Estimated by a model fitted to DFT

Crystal, Symmetry, System, Method, Remark, Result
h-BN, P63/mmc, Na on B's site next to a vacancy of N, estimated HSE, shallow levels aren't counted, transition level above valence band (0/-1) 1.83 eV
baddeleyite-type HfO₂, -, boron–lutetium defect pair (B_Hf–Lu_Hf), surrogate HSE, shallow levels aren't counted, transition level above valence band (-2/-3) 5.5 eV
4H-SiC, -, nitrogen–oxygen defect pair (N_C–O_Si), surrogate HSE, -, binding energy (positive if they attract) (between neutral defects) 2.35 eV
zinc-blende BAs, -, "palladium interstitial migration, q = 0", ML-predicted r²SCAN, -, migration barrier 1.08 eV